Machine-learning estimates for possibly hypothetical materials (not calculations):

Task: estimate the ML-r²SCAN on a learned potential's paths result for S vacancy diffusion in CrS in P$\bar{6}$m2 (path: the easiest).
Answer: diffusion barrier 1.26 eV